Estimates from a network trained on simulations (not first-principles results).

- a-Si0.62Al0.33Sc0.05Ox: an ML model of a learned potential mass density ρ_m 2.40 g/cc
- Zr5Si3/3C-SiC(001) metal-semiconductor junction: ML-r²SCAN specific interfacial energy 1.99 J m⁻²
- Ir(111) contact to ML WSSe (S side down): ML-r2SCAN+rVV10 with HSE06 band edges (remark: this method failed a lab check) electron Schottky barrier 0.75 eV
- Ba2InSbTe5 (space group Pnma, #62), Ba_Sb: ML-r2SCAN with HSE06 band edges (remark: further charges may be stable) E(0/1−) - E_VBM 0.13 eV